Within ML-r²SCAN with HSE06's shift, amorphous Si90Nb10 oxide (remark: a learned potential made the glass; this method failed a lab check) is found to have a predicted band gap energy by the Tauc method of 5.30 eV.
Within ML-r²SCAN with HSE06's shift, amorphous InGeTeSe (atomic ratio In:Ge:Te:Se = 11:35:13:41) (remark: a learned potential made the glass; this method failed a lab check) is found to have a predicted band gap energy by the Tauc method of 0.75 eV.
Within ML-r²SCAN with HSE06's shift, amorphous Ge51Se23S26 (remark: a learned potential made the glass; this method failed a lab check) is found to have a predicted band gap energy by the Tauc method of 0.85 eV.
Within ML-r²SCAN with HSE06's shift, amorphous Si–Nb–O (20.1 at.% Si, 11.3 at.% Nb and 68.6 at.% O) (remark: a learned potential made the glass; this method failed a lab check) is found to have a predicted band gap energy by the Tauc method of 4.75 eV.